Machine-learning estimates for materials that may not exist (not calculations).

With ML-r2SCAN+U, we obtain for Y2Sc4Ta3Mn3O24 in P21 (at 300 K) a frequency at which the normalised accumulated lattice thermal conductivity reaches 90% of 172 cm⁻¹.

With ML-DFT (r2SCAN), we obtain for ScCrIrO6 in P-31c, trigonal (temp. 300 K) a frequency at which the normalised accumulated lattice thermal conductivity reaches 90% of 174 cm⁻¹.

Calculations on Sr23Ca9O32 in P4/mmm, tetragonal (temp. 300 K) with ML-DFT (r2SCAN) yield a frequency at which the normalised accumulated lattice thermal conductivity reaches 90% of 161 cm⁻¹.

Calculations on MnGa14SiAs16 in Cm, monoclinic (temp. 300 K) with ML-r2SCAN+rVV10 yield a frequency at which the normalised accumulated lattice thermal conductivity reaches 90% of 103 cm⁻¹.

Calculations on CdTi2VO6 in R3, rhombohedral (temp. 300 K) with ML-r2SCAN+U yield a frequency at which the normalised accumulated lattice thermal conductivity reaches 90% of 192 cm⁻¹.

With ML-r2SCAN+U, we obtain for Ba3Ti2O7 in I4/mmm, tetragonal (temp. 300 K) a frequency at which the normalised accumulated lattice thermal conductivity reaches 90% of 312 cm⁻¹.

With ML-r2SCAN+rVV10, we obtain for CsTlO in P1, triclinic (temp. 300 K) a frequency at which the normalised accumulated lattice thermal conductivity reaches 90% of 74.1 cm⁻¹.

Calculations on GdI3 in C2/m, monoclinic (temp. 300 K) with ML-r2SCAN+U+rVV10 yield a frequency at which the normalised accumulated lattice thermal conductivity reaches 90% of 64.9 cm⁻¹.

With ML-DFT (r2SCAN), we obtain for Ca2AlRuO6 in R-3m, rhombohedral (temp. 300 K) a frequency at which the normalised accumulated lattice thermal conductivity reaches 90% of 313 cm⁻¹.

Calculations on SrCaSc2S5 in Pna2_1, orthorhombic (temp. 300 K) with ML-r2SCAN+rVV10 yield a frequency at which the normalised accumulated lattice thermal conductivity reaches 90% of 193 cm⁻¹.

With ML-r2SCAN+rVV10, we obtain for BaCaBe2Cd4Te8 in P42nm (at 300 K) a frequency at which the normalised accumulated lattice thermal conductivity reaches 90% of 84 cm⁻¹.

With ML-r2SCAN+rVV10, we obtain for MnMoS4 in P-6m2, hexagonal (temp. 300 K) a frequency at which the normalised accumulated lattice thermal conductivity reaches 90% of 177 cm⁻¹.

With ML-DFT (r2SCAN), we obtain for MgGe(AsO4)2 in C2/m (at 300 K) a frequency at which the normalised accumulated lattice thermal conductivity reaches 90% of 226 cm⁻¹.

With ML-r2SCAN+rVV10, we obtain for RbSbO3 in R-3, rhombohedral (temp. 300 K) a frequency at which the normalised accumulated lattice thermal conductivity reaches 90% of 227 cm⁻¹.

Calculations on Sn3Co(OH)6Cl2 in R-3m, rhombohedral (temp. 300 K) with ML-DFT (r2SCAN) yield a frequency at which the normalised accumulated lattice thermal conductivity reaches 90% of 132 cm⁻¹.

Calculations on Mn(N2H5)Cl3·2H2O in P2_1/c, monoclinic (temp. 300 K) with ML-r2SCAN+U yield a frequency at which the normalised accumulated lattice thermal conductivity reaches 90% of 132 cm⁻¹.

With ML-DFT (r2SCAN), we obtain for Ca3Zn3SnS6O25 in Pmn2_1, orthorhombic (temp. 300 K) a frequency at which the normalised accumulated lattice thermal conductivity reaches 90% of 165 cm⁻¹.

Calculations on CaSe3O8 in C2/c (at 300 K) with ML-DFT (r2SCAN) yield a frequency at which the normalised accumulated lattice thermal conductivity reaches 90% of 235 cm⁻¹.

Calculations on Sm4Hf3O12 in R-3, rhombohedral (temp. 300 K) with ML-DFT (r2SCAN) yield a frequency at which the normalised accumulated lattice thermal conductivity reaches 90% of 192 cm⁻¹.

Calculations on Si2Ni3GeS6O3 in P-1 (at 300 K) with ML-r2SCAN+U yield a frequency at which the normalised accumulated lattice thermal conductivity reaches 90% of 138 cm⁻¹.

Calculations on Mg2CdZnSe4 in I-42m, tetragonal (temp. 300 K) with ML-DFT (r2SCAN) yield a frequency at which the normalised accumulated lattice thermal conductivity reaches 90% of 88 cm⁻¹.

With ML-r2SCAN+rVV10, we obtain for Mg3NbAs3O in Pnma (at 300 K) a frequency at which the normalised accumulated lattice thermal conductivity reaches 90% of 141 cm⁻¹.

Calculations on LiSc5S8 in F222, orthorhombic (temp. 300 K) with ML-DFT (r2SCAN) yield a frequency at which the normalised accumulated lattice thermal conductivity reaches 90% of 148 cm⁻¹.

Calculations on Na4P2S6 in C2/m, monoclinic (temp. 300 K) with ML-DFT (r2SCAN) yield a frequency at which the normalised accumulated lattice thermal conductivity reaches 90% of 125 cm⁻¹.